| compound | space group | system | functional | median vg of heat-carrying phonons [km s⁻¹] |
|---|---|---|---|---|
| Ga4Sb3P | I-42m | at 300 K | ML-r²SCAN+rVV10 | 2.33 |
| BaNd2MnO5 | C2/m, monoclinic | T = 300 K | ML-r²SCAN+U | 2.49 |